Estimated by a model fitted to DFT

{"compound": "cubic PbTiO3(100) deposited on cubic CaS(100)", "method": "ML-estimated r²SCAN+rVV10", "W_sep [J/m2]": 1.7}